Output of a DFT surrogate for known or invented materials (not simulated directly):

Formula & Symmetry & Theory & Plasma frequency [eV] \\
\hline
RhAcSi3 & Cmmm & ML-r²SCAN & 3.90 \\